Ia-3 Lu2O3(110) on R-3m NaN3(01-12) | ML-r²SCAN+rVV10 with HSE06 band edges | valence band offset (film relative to the substrate): 0.2 eV
AgYTe2 (001)/Sr4P2O (001) interface | ML-r²SCAN+rVV10 with HSE06 band edges | valence band offset (film relative to the substrate): 0.1 eV
magnesium molybdate (110)/barium stannate (110) interface | ML-r²SCAN+rVV10 with HSE06 band edges | valence band offset (film relative to the substrate): -0.4 eV
trigonal lanthanum oxide (0001)/Gd3NbO7 (010) interface | ML-r²SCAN+rVV10 with HSE06 band edges (remark: 4f levels left out) | valence band offset (film relative to the substrate): -0.5 eV
Cs2PtC2 (11-20)/cubic hafnium oxide (110) interface | ML-r²SCAN+rVV10 with HSE06 band edges | valence band offset (film relative to the substrate): 2.7 eV
bismuth oxychloride (001)/K2HgO2 (001) interface | ML-r²SCAN+rVV10 with HSE06 band edges | valence band offset (film relative to the substrate): -3.1 eV
barium magnesium niobate (01-11)/cubic tin (110) interface, coincidence cell 2 | ML-r²SCAN+rVV10 with HSE06 band edges | valence band offset (film relative to the substrate): -3.4 eV
F-43m CdS(110) on Fm-3m CaO(100) | ML-r²SCAN+rVV10 with HSE06 band edges | valence band offset (film relative to the substrate): 0.4 eV
strontium telluride (100)/lutetium orthovanadate (110) interface | ML-r²SCAN+rVV10 with HSE06 band edges | valence band offset (film relative to the substrate): 3.9 eV
Pnma SrGd2O4(100) on R-3c Al2O3(0001) | ML-r²SCAN+rVV10 with HSE06 band edges (remark: 4f levels left out) | valence band offset (film relative to the substrate): 1.2 eV
cubic carbon (111)/magnesium orthogermanate (111) interface | ML-r²SCAN+rVV10 with HSE06 band edges | valence band offset (film relative to the substrate): 1.7 eV
cadmium telluride (110)/cubic zirconium disulfide (100) interface | ML-r²SCAN+rVV10 with HSE06 band edges | valence band offset (film relative to the substrate): 0.9 eV
NdPdBi (110)/germanium (111) interface, coincidence cell 2 | ML-r²SCAN+rVV10 with HSE06 band edges (remark: 4f levels left out) | valence band offset (film relative to the substrate): 0.2 eV
strontium tungstate (101)/InPS4 (100) interface | ML-r²SCAN+rVV10 with HSE06 band edges | valence band offset (film relative to the substrate): -0.1 eV
magnesium iodide (0001)/magnesium hydride (101) interface | ML-r²SCAN+rVV10 with HSE06 band edges | valence band offset (film relative to the substrate): -0.2 eV
AlInAs2 (100) [zincblende (110)]/BiCuS2 (001) interface | ML-r²SCAN+rVV10 with HSE06 band edges | valence band offset (film relative to the substrate): 0.6 eV
SrTiN2 (001)/lithium tantalate (11-20) interface | ML-r²SCAN+rVV10 with HSE06 band edges | valence band offset (film relative to the substrate): 3.5 eV
magnesium fluoride (101)/barium stannate (100) interface | ML-r²SCAN+rVV10 with HSE06 band edges | valence band offset (film relative to the substrate): -2.8 eV
KAs (010)/hexagonal zinc sulfide (0001)B interface | ML-r²SCAN+rVV10 with HSE06 band edges | valence band offset (film relative to the substrate): 2.2 eV
R-3m Bi2Se3(0001) on Fddd RuAl2(001) | ML-r²SCAN+rVV10 with HSE06 band edges | valence band offset (film relative to the substrate): -1.1 eV
I41/amd ScVO4(110) on R-3m Al4C3(0001) | ML-r²SCAN+rVV10 with HSE06 band edges | valence band offset (film relative to the substrate): -3.5 eV
Mg2NF (001)/iron diarsenide (101) interface, coincidence cell 2 | ML-r²SCAN+rVV10 with HSE06 band edges | valence band offset (film relative to the substrate): -1.4 eV
rhombohedral germanium telluride (11-20)/praseodymium aluminate (11-20) interface, coincidence cell 2 | ML-r²SCAN+rVV10 with HSE06 band edges (remark: 4f levels left out) | valence band offset (film relative to the substrate): 3.7 eV
lanthanum zirconate (110)/CaTa4O11 (11-20) interface | ML-r²SCAN+rVV10 with HSE06 band edges | valence band offset (film relative to the substrate): 0.0 eV